Estimated by a model fitted to DFT

Within estimated HSE06, B replacing a N atom next to Fe replacing a B atom in bulk hexagonal BN is found to have a defect-pair binding energy for B_N(-1) + Fe_B(-1) → B_N–Fe_B(-2) of 0.56 eV. Within ML-estimated HSE06, Nb at a site normally held by Hf directly beside B occupying one Hf site in monoclinic HfO2 is found to have an association energy for B_Hf(-1) + Nb_Hf(-1) → B_Hf–Nb_Hf(-2) of 0.09 eV. A complex of Mo in place of one Zn atom and Y at a Zn site in ZnTe (space group F-43m) was studied in ML-predicted HSE06 (remark: shallow levels aren't counted), where its (+2/+1) level measured from the valence band maximum equals 0.36 eV. Within ML-estimated HSE06, the B_Ga-Cu_i complex in wurtzite GaN is found to have a binding energy (positive if they attract) (B_Ga(0) + Cu_i(+2) → B_Ga–Cu_i(+2)) of 0.99 eV.